Estimated by a model fitted to DFT

- theta-Al2O3 (space group C2/m), first-neighbour pair formed by the Sr-on-Al substitution and a single N atom replacing O: ML-estimated HSE06 (remark: shallow levels aren't counted) +4/+3 charge-state transition energy above the VBM 0.28 eV
- HfZrO4 (space group Pc), complex of Si on the Hf sublattice and the Zn-on-Hf substitution at nearest-neighbour separation, an ordered alloy: ML-HSE06 (remark: shallow levels aren't counted) thermodynamic -2/-4 level above the valence band 5.28 eV
- 4H-SiC, complex of a substitutional Li impurity at the Si site and vanadium at an interstitial site: ML-estimated HSE06 hybrid DFT (remark: shallow levels aren't counted) E(+1/0) - E_VBM 1.07 eV
- wurtzite GaN, nearest-neighbor pair of a Sc_Ga substitution and Mo substituting for Ga: ML-HSE06 (remark: shallow levels aren't counted) E(+2/+1) − E_VBM 1.53 eV
- monoclinic HfO2, P on Hf's site next to Si on Hf's site: surrogate HSE06 (remark: shallow levels aren't counted) transition level above valence band (+2/+1) 0.61 eV
- beta-Ga2O3 (space group C2/m), Ag-on-Ga substitution with Se occupying one O site as its nearest neighbour: ML-estimated HSE06 (remark: shallow levels aren't counted) position of the +2/0 level above the VBM 1.66 eV